Estimated by a model fitted to DFT

Crystal; Functional; Remark; Work of separation [J/m²]
Li3P (0001) (P63/mmc) with a LaRu2 (111) (Fd-3m) overlayer; estimated r²SCAN+rVV10; this method failed a lab check: work of separation; 1.7
MoP (10-11) (P-6m2) with a SrMg (100) (Pm-3m) overlayer; estimated r²SCAN+rVV10; -; 2.6
Al (110) (Fm-3m) with a ThGe (100) (Fm-3m) overlayer; estimated r²SCAN+rVV10; -; 1.6
CaSnF6 (01-12) (R-3) with an Ag2SO4 (001) (Fddd) overlayer; estimated r²SCAN+rVV10; -; 0.7
Ce (111)/rutile-structured TiO2 (110); estimated r²SCAN+rVV10; this method failed a lab check: a work of adhesion's change between two substrates; 2.8
BaTiO3 (210) (P4mm) with a RbLuSe2 (10-14) (R-3m) overlayer; estimated r²SCAN+rVV10; -; 1.4
Y (0001)/HfSi (210); estimated r²SCAN+rVV10; this method has passed no lab check, and failed one on pairs that react; 2.6
TiAl3 (001) (I4/mmm) with a V3Si (100) (Pm-3n) overlayer; estimated r²SCAN+rVV10; -; 3.8
Fm-3m YH2(111) on F-43m ScPtSb(110); estimated r²SCAN+rVV10; this method failed a lab check: work of separation; 1.7
TiSi2 (021) (Cmcm) with a Ni3Sn4 (20-1) (C2/m) overlayer; estimated r²SCAN+rVV10; -; 2.7
GaP (110) (F-43m) with a BiOF (001) (P4/nmm) overlayer; estimated r²SCAN+rVV10; -; 0.6
SiC (100) (F-43m) with a NbAs (001) (I41md) overlayer; estimated r²SCAN+rVV10; this method failed a lab check: work of separation; 5.3
Pm-3m FeCo(110) on P-3m1 BaMg2Bi2(10-11); estimated r²SCAN+rVV10; this method failed a lab check: work of separation; 1.6
Sn (100)/Ta-terminated tungsten carbide-structured TaN (10−11); estimated r²SCAN+rVV10; this method has passed no lab check, and failed one on pairs that react; 3
ZnS (110) (F-43m) with a BiOI (001) (P4/nmm) overlayer; estimated r²SCAN+rVV10; -; 0.2
SrY2O4 (100) (Pnma) with a SrMg (111) (Pm-3m) overlayer; estimated r²SCAN+rVV10; this method failed a lab check: work of separation; 1.2
Mg4Nb2O9 (0001) (P-3c1) with a CdF2 (111) (Fm-3m) overlayer; estimated r²SCAN+rVV10; -; 1
FePt (100) (P4/mmm) with a NiSi2 (111) (Fm-3m) overlayer; estimated r²SCAN+rVV10; -; 3.7
Pm-3m LaPb3(111) on Fm-3m Ni(110); estimated r²SCAN+rVV10; -; 2.9
Ni3B (010) (Pnma) with a WSi2 (110) (I4/mmm) overlayer; estimated r²SCAN+rVV10; -; 5
SrN6 (011) (Fddd) with a ZnGa2O4 (110) (Fd-3m) overlayer; estimated r²SCAN+rVV10; -; 1.1
ZnGeP2 (110) (I-42d) with an Ag3Sn (100) (Pmmn) overlayer; estimated r²SCAN+rVV10; this method failed a lab check: work of separation; 1.2
SrMg (110) (Pm-3m) with a LuMg (100) (Pm-3m) overlayer; estimated r²SCAN+rVV10; -; 1.6
Cs2PtC2 (11-20) (P-3m1) with a NdHg (111) (Pm-3m) overlayer; estimated r²SCAN+rVV10; this method failed a lab check: work of separation; 1.1
FeNi3 (111) (Pm-3m) with a TiSe2 (0001) (P-3m1) overlayer; estimated r²SCAN+rVV10; -; 1.5
Cmcm YGe3(010) on Pm-3m MgPd(111); estimated r²SCAN+rVV10; -; 2.9
Pm-3m LuMg(110) on P6/mmm LaCu2(0001); estimated r²SCAN+rVV10; -; 2.8
P6/mmm La10Si8O3(10-10) on Pm-3m NdHg(111); estimated r²SCAN+rVV10; -; 1.8
Rh (111)/PdSi (011); estimated r²SCAN+rVV10; this method has passed no lab check, and failed one on pairs that react; 3.9
Ir (111)/TaN-terminated Ta2N (11−21); estimated r²SCAN+rVV10; this method has passed no lab check, and failed one on pairs that react; 5.3
Zr (0001)/4H-structured SiC (11−20); estimated r²SCAN+rVV10; this method failed its lab check; 4.2
Mo2N (001) (I41/amd) with a SmRh (100) (Pm-3m) overlayer; estimated r²SCAN+rVV10; -; 3.9